ML-DFT-HSE06 gives UBa₂Li₂Se₅ (Pc) a predicted band-gap energy of 2.1 eV.
ML-r2SCAN+rVV10 predicts that 2L-NbClP₄ (remark: this method failed a lab check) has an energy per unit area required to separate the layers of 0.31 J m⁻².
ML-DFT-HSE06 predicts that TlRbBr₄ (Cm) has an optical dielectric constant of 3.3.
ML-r2SCAN+rVV10 gives ThSrNa₂S₄ (P-1) a hole effective mass mh* of 2.1 m_e.
ML-DFT-r2SCAN gives Ga₄BaTe₇ (Pmn2₁) (remark: without LO-TO splitting) an ω_max(Γ) of 240 cm-1.
ML-DFT-r2SCAN predicts that Zn₃V on top of HfO₂ (remark: a learned potential made the glass) has an unrelaxed W_sep of 1.1 J m⁻².
ML-DFT-r2SCAN gives C₂O₃ (Ia-3) a hole effective mass mh* of 12 m_e.
ML-DFT-r2SCAN predicts that the (112) facet of Ni₂Sb₄O₉ (P-1) has a specific surface energy of 0.5 J m⁻².
ML-DD-RSH-CAM predicts that Sn replacing Te in ordered CuIn₀.₅Al₀.₅Te₂ (I-42m) (remark: further charges may be stable) has a (0/1−) defect level above the top of the valence band of 0.8 eV.
ML-r2SCAN+rVV10 with HSE06 band edges gives BaSiF₆(10-10) with an AlAs(100) overlayer a hole barrier from AlAs into BaSiF₆ of 6.2 eV.
ML-DFT-HSE06 predicts that Mo₃O₁₆P₃ (P-1) has a predicted band-gap energy of 1.5 eV.
ML-r2SCAN+rVV10 predicts that C₁₆H₁₈N₂ (P-1) has a hole effective mass mh* of 6 m_e.
ML-DFT-r2SCAN predicts that Y₆SbS₅ (C2/m) has an ωp of 4.1 eV.
ML-DFT-r2SCAN gives a neutral Co vacancy in HfCoYN₃ (Cm) (μ_Co at the Co-rich limit) a defect formation enthalpy ΔHf of 1.4 eV.
ML-r2SCAN+rVV10 predicts that GaInSe glass (atomic ratio Ga:In:Se = 13:6:81) (remark: a learned potential made the glass) has an energy of formation of -0.2 eV per atom.
ML-DFT-r2SCAN gives the (111) facet of AlCu₇ (Fm-3m) a specific surface energy of 1.5 J m⁻².
ML-DFT-HSE06 gives a P vacancy in ordered Ga₀.₂₅Al₀.₇₅P (P-43m) (remark: further charges may be stable) a (0/1−) defect level above the top of the valence band of 1.7 eV.
ML-r2SCAN+rVV10 predicts that SnAl₂LiFrSe₃S₂ (R3m) has a hole effective mass mh* of 1.2 m_e.
ML-r2SCAN+rVV10 with HSE06 band edges predicts that NiGe(001) on top of GaAs(110) (remark: this method failed a lab check) has an electron injection barrier of 0.8 eV.
ML-r2SCAN+rVV10 gives Sn₂HfSe₆ (P4₃2₁2) a hole effective mass mh* of 1.0 m_e.
ML-r2SCAN+rVV10 gives In8Te (P-3m1) a shear elastic modulus of 9 GPa.
ML-r2SCAN+D3 gives AsSbTe glass (atomic ratio As:Sb:Te = 44:21:35) (remark: a learned potential made the glass) a predicted electronic gap not counting tail states of 1.0 eV.
an ML model of a dielectric-dependent hybrid+SOC predicts that the BaₓPb₁₋ₓTiO₃ (x = 0.5)/KNbO₃ heterojunction (substrate: GdScO₃(001)) (remark: this method failed a lab check) has an electron barrier from Ba₀.₅Pb₀.₅TiO₃ into KNbO₃ of -0.4 eV.
ML-DFT-r2SCAN gives Pa₂HgO₆ (Immm) a predicted band-gap energy of 2.2 eV.
ML-DFT-r2SCAN predicts that W₃Ir₂Mg₂Ca₆ (Cmm2) has a heat of formation of -0.1 eV per atom.
ML-r2SCAN+rVV10 predicts that B–P–Ca–O glass (20.1 at.% B, 9.5 at.% P, 8.3 at.% Ca and 62.1 at.% O) (remark: a learned potential made the glass) has a modulus of elasticity in tension of 52 GPa.
ML-r2SCAN with hybrid band edges predicts that GaNdO₃ on a Ge substrate (remark: a learned potential made the glass; this method failed a lab check; 4f levels left out) has an electron barrier from Ge into GaNdO₃ of 2.0 eV.
ML-DFT-r2SCAN predicts that the (110) facet of ordered Hf₀.₇₅Ti₀.₂₅N (Pm-3m) has a work function Φ of 2.5 eV.
ML-r2SCAN on a learned potential's paths predicts that N diffusion via vacancies in ordered Ti₀.₈₇₅Zr₀.₁₂₅N (Fm-3m) (path: the easiest) has a migration barrier of 3.3 eV.
ML-DFT-r2SCAN predicts that ZnTi₃B (Cmcm) has an ωp of 2.7 eV.
ML-DFT-r2SCAN predicts that the (10-14) surface of Sr2LaSbO6 (R-3) has a specific surface energy of 1.0 J m⁻².
ML-DFT-r2SCAN gives the (111) facet of C₁₅H₁₈O₄S (P-1) a VBM depth below vacuum of 5.5 eV.